Estimates from a network trained on simulations for known or invented materials (not simulated directly):

According to ML-HSE06 + spin-orbit coupling, the InₓGa₁₋ₓP (x = 0.3125)/AlP₁₋ₓSbₓ (x = 0.125) heterojunction, (001) orientation, at the in-plane lattice constant of GaAs (remark: this method failed a lab check) has a hole barrier from the first layer into the second of 0.12 eV.
At the ML-r2SCAN+U level, BaBiCr₂O₈ (space group C2/m, No. 12) shows a predicted band gap of 0.00 eV.